Approximate values: calculated results with some random noise added.

For Gd5Si3/InP(001) (remark: this method failed its lab check; 4f levels left out), approximate r2SCAN with HSE06 band edges gives the p-type Schottky barrier height as about 0.6 eV.
The approximate r2SCAN meta-GGA prediction for the highest transition-state energy among solute hops of P migration by the vacancy mechanism in TaN (P-6m2, WC-type, on N's site, paired with a vacancy of N) is 4.5 eV.
The value we adopt for the approximate HSE06 with spin–orbit coupling valence band offset (In0.5Al0.3125Ga0.1875As relative to Zn0.8125Cd0.1875S0.4375Te0.5625) of the In0.5Al0.3125Ga0.1875As/Zn0.8125Cd0.1875S0.4375Te0.5625 heterojunction on a (110) InP substrate is 0.2 eV.
Approximate HSE06 hybrid DFT | a complex of a fluorine dopant on an oxygen site and a nitrogen dopant on an oxygen site (F(O)–N(O)) in hexagonal La2O3 (P-3m1, No. 164) (remark: a level of F_O(0) may be missing) | pairing energy for neutral defects (energy cost of separating the pair) | 3.17 eV
Here the charge-state transition level (-2/-3) referenced to the VBM for a complex of an aluminum-site vacancy and an oxygen-site vacancy (V(Al)–V(O)) in theta-Al2O3 is given by approximate r2SCAN meta-GGA as 4.63 eV.
Here the pairing energy for neutral defects (energy cost of separating the pair) for Ga on As's site next to N on As's site in zinc-blende GaAs (F-43m) is given by approximate HSE06 hybrid DFT as about 0.0 eV.
The approximate HSE06 hybrid DFT number for the pairing energy for neutral defects (energy cost of separating the pair) of a complex of a cadmium dopant on an indium site and a nitrogen dopant on a phosphorus site (Cd(In)–N(P)) in zinc-blende InP is 0.2 eV.
We consider Si on Al's site in θ-Al2O3 (C2/m), for which the approximate HSE06 hybrid DFT metastable charge-state transition level (+1/0) under the CBM is about -0.20 eV.
